Machine-learning estimates, not calculations

[ML-estimated HSE06] wurtzite GaN, extra F atom between lattice sites as a nearest neighbour of one P atom in place of a host Ga atom: pair binding energy for a Fermi level at the valence band's top = -0.35 eV
[ML-estimated HSE06] zinc-blende InP, strontium on the indium site beside tin on the indium site: energy gain upon Sn_In(+1) + Sr_In(-1) → Sn_In–Sr_In(0) = 0.34 eV